Surrogate-model predictions

Task: estimate the ML-r2SCAN+rVV10 result for a hexagonal ThIr₅ (10-10)/tetragonal V₃S (110) junction.
Answer: work of separation 4.31 J/m²

Task: estimate the ML-r2SCAN+rVV10 result for a hexagonal CoSn (20-21)/trigonal MgCl₂ (0001) junction (remark: this method failed a lab check: work of separation).
Answer: work of separation 0.22 J/m²